# Estimates from a network trained on simulations for materials that may not exist (not first-principles results)

Ti₅W₂N₅ (001) surface (I4/mmm, no. 139)
functional: ML-r2SCAN meta-GGA
workfunction: 2.66 eV

amorphous Fe₀.₅₈W₀.₃₆B₀.₀₆ alloy
functional: ML-r2SCAN meta-GGA
remark: a learned potential made the glass
density (d): 12.72 g cm⁻³